Values estimated by a neural network for materials that may not exist:

According to ML-PBEsol+U, orthorhombic EuAgSnS$_{4}$ [Ama2] has a centre of the most intense infrared absorption band of 279 cm^-1. At the ML-r²SCAN and HSE06 level, tetragonal Ag$_{2}$MgGeTe$_{4}$ [I$\bar{4}$] shows a centre of the most intense infrared absorption band of 249 cm^-1. At the ML-r2SCAN level, tetragonal CuGa$_{3}$P$_{2}$Se$_{2}$ [P$\bar{4}$m2] shows a centre of the most intense infrared absorption band of 331 cm^-1. According to ML-r2SCAN, monoclinic SrCuSbOI$_{2}$ [P2$_{1}$/m] has a centre of the most intense infrared absorption band of 483 cm^-1. According to ML-r2SCAN, trigonal Se$_{3}$Al$_{3}$TaGe$_{2}$O$_{14}$ [P321] has a centre of the most intense infrared absorption band of 673 cm^-1. According to ML-r2SCAN, trigonal Rb$_{3}$As$_{5}$O$_{14}$ [P31m] has a centre of the most intense infrared absorption band of 657 cm^-1. At the ML-r²SCAN+rVV10 and r²SCAN level, orthorhombic BeO$_{2}$ [Ibam] shows a centre of the most intense infrared absorption band of 818 cm^-1. At the ML-r2SCAN level, orthorhombic K$_{2}$Cu$_{2}$HfTe$_{4}$ [C222] shows a centre of the most intense infrared absorption band of 183 cm^-1. At the ML-r²SCAN+rVV10 and r²SCAN level, tetragonal HgBeS$_{2}$ [P$\bar{4}$m2] shows a centre of the most intense infrared absorption band of 466 cm^-1. At the ML-r2SCAN level, tetragonal La$_{2}$AgCuO$_{2}$Te$_{2}$ [P$\bar{4}$m2] shows a centre of the most intense infrared absorption band of 294 cm^-1. At the ML-r2SCAN level, monoclinic InRuF$_{7}$ [P2$_{1}$] shows a centre of the most intense infrared absorption band of 560 cm^-1. According to ML-r²SCAN+rVV10 and r²SCAN, trigonal Mo$_{4}$Pd$_{4}$Se$_{4}$S$_{3}$O$_{9}$ [P3m1] has a centre of the most intense infrared absorption band of 616 cm^-1. According to ML-r²SCAN+rVV10 and r²SCAN, monoclinic LiGaSe$_{2}$ [P2/m] has a centre of the most intense infrared absorption band of 245 cm^-1. According to ML-r2SCAN, monoclinic SrPt(AsO$_{4}$)$_{2}$ [C2/m] has a centre of the most intense infrared absorption band of 752 cm^-1. According to ML-r2SCAN, monoclinic Dy(HF)(MnF$_{4}$)$_{2}$F [P2$_{1}$/m] has a centre of the most intense infrared absorption band of 2037 cm^-1. At the ML-r²SCAN and HSE06 level, YAuS2 [R-3m] shows a centre of the most intense infrared absorption band of 262 cm^-1. According to ML-r²SCAN+U and HSE06, triclinic MgNiAgO$_{6}$ [P1] has a centre of the most intense infrared absorption band of 695 cm^-1. According to ML-r²SCAN+U and HSE06, rhombohedral Ag$_{4}$CdNi$_{3}$F$_{12}$ [R$\bar{3}$m] has a centre of the most intense infrared absorption band of 378 cm^-1. At the ML-r²SCAN+rVV10 and r²SCAN level, PrBr3 [P63/m] shows a centre of the most intense infrared absorption band of 124 cm^-1. At the ML-r2SCAN level, tetragonal TmAgMo$_{2}$O$_{8}$ [P$\bar{4}$] shows a centre of the most intense infrared absorption band of 753 cm^-1. At the ML-r²SCAN+rVV10 and r²SCAN level, monoclinic KErCl$_{4}$ [P2/c] shows a centre of the most intense infrared absorption band of 244 cm^-1. At the ML-r2SCAN level, triclinic Sc$_{6}$Ti$_{2}$Hg$_{3}$GeO$_{18}$ [P$\bar{1}$] shows a centre of the most intense infrared absorption band of 361 cm^-1. According to ML-r²SCAN+rVV10 and r²SCAN, Ga3Se4 [Amm2] has a centre of the most intense infrared absorption band of 226 cm^-1. At the ML-r²SCAN+rVV10 and r²SCAN level, trigonal SrCa$_{2}$As$_{2}$ [P$\bar{3}$m1] shows a centre of the most intense infrared absorption band of 200 cm^-1.